{"compound": "BaGeSb2O8", "space_group": "P-3", "method": "ML-r2SCAN with spin–orbit coupling", "r2SCAN Eg w/ SOC [eV]": 3.12}
{"compound": "orthorhombic potassium tetrafluoroindate", "space_group": "No. 62", "method": "ML-r2SCAN with spin–orbit coupling", "r2SCAN Eg w/ SOC [eV]": 5.35}
{"compound": "trigonal Ag2TeCl6", "space_group": "No. 159", "method": "ML-r2SCAN with spin–orbit coupling", "r2SCAN Eg w/ SOC [eV]": 2.30}
{"compound": "RbSb2NbSe4", "space_group": "Ama2", "method": "ML-r2SCAN with spin–orbit coupling", "r2SCAN Eg w/ SOC [eV]": 0.70}
{"compound": "trigonal V2InLaO8", "space_group": "No. 164", "method": "ML-r2SCAN with spin–orbit coupling", "r2SCAN Eg w/ SOC [eV]": 3.76}
{"compound": "hexagonal Co2K3H9", "space_group": "No. 194", "method": "ML-r2SCAN with spin–orbit coupling", "r2SCAN Eg w/ SOC [eV]": 1.83}
{"compound": "monoclinic AgRb5Br6", "space_group": "No. 12", "method": "ML-r2SCAN with spin–orbit coupling", "r2SCAN Eg w/ SOC [eV]": 3.48}
{"compound": "hexagonal yttrium oxide sulfide", "space_group": "No. 194", "method": "ML-r2SCAN with spin–orbit coupling", "r2SCAN Eg w/ SOC [eV]": 3.14}
{"compound": "rhombohedral bismuth orthoborate", "space_group": "No. 167", "method": "ML-r2SCAN with spin–orbit coupling", "r2SCAN Eg w/ SOC [eV]": 2.33}
{"compound": "triclinic In2K2Si3O10", "space_group": "No. 2", "method": "ML-r2SCAN with spin–orbit coupling", "r2SCAN Eg w/ SOC [eV]": 3.92}
{"compound": "orthorhombic SnLa4O8", "space_group": "No. 65", "method": "ML-r2SCAN with spin–orbit coupling", "r2SCAN Eg w/ SOC [eV]": 3.56}
{"compound": "tetragonal calcium methanoate", "space_group": "No. 96", "method": "ML-r2SCAN with spin–orbit coupling", "r2SCAN Eg w/ SOC [eV]": 5.38}
{"compound": "monoclinic SnIn2Rb2Se6", "space_group": "No. 12", "method": "ML-r2SCAN with spin–orbit coupling", "r2SCAN Eg w/ SOC [eV]": 1.34}
{"compound": "monoclinic SnGeS2", "space_group": "No. 6", "method": "ML-r2SCAN with spin–orbit coupling", "r2SCAN Eg w/ SOC [eV]": 0.59}
{"compound": "tetragonal RbSiBS4", "space_group": "No. 82", "method": "ML-r2SCAN with spin–orbit coupling", "r2SCAN Eg w/ SOC [eV]": 3.66}
{"compound": "triclinic Hg3Cd4Mg5Te6O6", "space_group": "No. 2", "method": "ML-r2SCAN with spin–orbit coupling", "r2SCAN Eg w/ SOC [eV]": 0.60}